ML estimates:

ML-r2SCAN+SOC run on CeCdAsP (space group P4/nmm) finished: spin splitting ΔCB = 0.0 meV
ML-r2SCAN+SOC run on Ag2Ga2Te3Se (space group C2) finished: spin splitting ΔCB = 2.5 meV
ML-r2SCAN+SOC run on Ca2CeMgS5 (space group Cmc21) finished: spin splitting ΔCB = 1.9 meV
ML-r2SCAN+SOC run on Sr3PuTh2P6 (space group C2/m) finished: spin splitting ΔCB = 0.0 meV
ML-r2SCAN+SOC run on Ga2SeS2 (space group Imm2) finished: spin splitting ΔCB = 0.3 meV
ML-r2SCAN+SOC run on LaNbO4 (space group Cc) finished: spin splitting ΔCB = 3.3 meV
ML-r2SCAN+SOC run on CaY4Ge3O13 (space group P63) finished: spin splitting ΔCB = 0.1 meV
ML-r2SCAN+SOC run on AgSbO2F2 (space group I41) finished: spin splitting ΔCB = 0.0 meV